Estimated by a model fitted to DFT

crystal, theory, work per unit area to separate the interface into two free surfaces [J/m²]
ThSe₂(101)/BaS(100) interface, ML-predicted r2SCAN+rVV10, 0.33